HfNbInC (space group P-6m2), (0001) slab / ML-r²SCAN / work function φ 4.43 eV